Estimates for ideal, clean interfaces

Q: What does ML-estimated r²SCAN+rVV10 give for the hexagonal MoS$_2$(0001)/rhombohedral YOF(0001) interface?
A: The work of interfacial separation is 0.31 J/m².

Q: What does ML-estimated r²SCAN+rVV10 give for the cubic GaSb(110)/tetragonal CdSnP$_2$(101) interface?
A: The work of interfacial separation is 0.84 J/m².

Q: What does ML-estimated r²SCAN+rVV10 give for the cubic YB$_{12}$(110)/cubic Cu$_3$Au(110) interface?
A: The work of interfacial separation is 3.22 J/m².

Task: estimate the ML-estimated r²SCAN+rVV10 result for the monoclinic Te$_2$O$_5$(100)/ilmenite-type CaSnO$_3$(0001) interface.
Answer: work of interfacial separation 0.89 J/m²

Task: estimate the ML-estimated r²SCAN+rVV10 result for the fcc Au(110)/orthorhombic CaTi$_2$O$_4$(001) interface.
Answer: work of interfacial separation 2.01 J/m²

Q: What does ML-estimated r²SCAN+rVV10 give for C2/m Ga2O3(100) on P42/mnm GeO2(110)?
A: The work of interfacial separation is 0.66 J/m².

Q: What does ML-estimated r²SCAN+rVV10 give for the CsCl-type HoHg(111)/tetragonal MoSi$_2$(001) interface?
A: The work of interfacial separation is 2.86 J/m².

Task: estimate the ML-estimated r²SCAN+rVV10 result for the C15 ZrW$_2$(110)/TiO$_2$(101) [I4$_1$/amd] interface (remark: this method failed a lab check: work of separation).
Answer: work of interfacial separation 2.33 J/m²

Q: What does ML-estimated r²SCAN+rVV10 give for the chalcopyrite CuBS$_2$(101)/scheelite CaWO$_4$(001) interface?
A: The work of interfacial separation is 0.54 J/m².

Q: What does ML-estimated r²SCAN+rVV10 give for the SiC(110) [F$\bar{4}$3m]/cubic BaS(100) interface?
A: The work of interfacial separation is 1.29 J/m².

Task: estimate the ML-estimated r²SCAN+rVV10 result for the C40 NbGe$_2$(0001)/cubic InP(111)A interface (remark: this method failed a lab check: work of separation).
Answer: work of interfacial separation 1.67 J/m²

Q: What does ML-estimated r²SCAN+rVV10 give for the AlB2-type YSi$_2$(10$\bar{1}$1)/hexagonal Li$_3$As(10$\bar{1}$0) interface (remark: this method failed a lab check: work of separation)?
A: The work of interfacial separation is 0.78 J/m².

Task: estimate the ML-estimated r²SCAN+rVV10 result for P4/mmm NbRu(111) on C2/c ZrMo2O8(20-1) (remark: this method failed a lab check: work of separation).
Answer: work of interfacial separation 2.77 J/m²

Task: estimate the ML-estimated r²SCAN+rVV10 result for Pm-3m TmAu(110) on Pnma LaYO3(001) (remark: this method failed a lab check: work of separation).
Answer: work of interfacial separation 1.94 J/m²

Q: What does ML-estimated r²SCAN+rVV10 give for I4/mmm Pa(110) on F-43m BAs(110) (remark: this method failed a lab check: work of separation)?
A: The work of interfacial separation is 3.2 J/m².

Task: estimate the ML-estimated r²SCAN+rVV10 result for the hexagonal Ni$_3$N(10$\bar{1}$1)/orthorhombic Y$_3$Ge$_5$(011) interface.
Answer: work of interfacial separation 3.19 J/m²

Task: estimate the ML-estimated r²SCAN+rVV10 result for the tetragonal Mn$_2$Au(110)/C15 MgCu$_2$(111) interface.
Answer: work of interfacial separation 2.91 J/m²

Task: estimate the ML-estimated r²SCAN+rVV10 result for the pyrite-type PdAs$_2$(110)/tetragonal Ta$_2$B(001) interface.
Answer: work of interfacial separation 3.43 J/m²

Q: What does ML-estimated r²SCAN+rVV10 give for the orthorhombic Cu$_2$GeTe$_3$(010)/NaCl-type ThGe(100) interface?
A: The work of interfacial separation is 1.15 J/m².

Q: What does ML-estimated r²SCAN+rVV10 give for the cubic Fe$_4$N(110)/trirutile Bi$_2$MgO$_6$(101) interface (remark: this method failed a lab check: work of separation)?
A: The work of interfacial separation is 4.97 J/m².

Q: What does ML-estimated r²SCAN+rVV10 give for the cubic CdTe(110)/delafossite CuCrO$_2$(1$\bar{1}$02) interface?
A: The work of interfacial separation is 0.49 J/m².

Q: What does ML-estimated r²SCAN+rVV10 give for Ca(111)/rutile-type SiO$_2$(100) (remark: this method failed a lab check: a work of adhesion's change between two substrates)?
A: The work of separation (WoS) is 1.02 J/m².

Task: estimate the ML-estimated r²SCAN+rVV10 result for the tetragonal CoPt(101)/rhombohedral GaF$_3$(01$\bar{1}$2) interface (remark: this method failed a lab check: work of separation).
Answer: work of interfacial separation 0.52 J/m²

Task: estimate the ML-estimated r²SCAN+rVV10 result for the tetragonal Hf$_2$Si(101)/fcc Pt(111) interface.
Answer: work of interfacial separation 5.57 J/m²